Estimated by a model fitted to DFT

compound  symmetry  case  theory  binding energy at E_F = the conduction band's bottom [eV]
monoclinic HfO2  P21/c  1NN complex of a single In atom replacing Hf with Nb substituting for Hf  ML-estimated HSE06  -0.16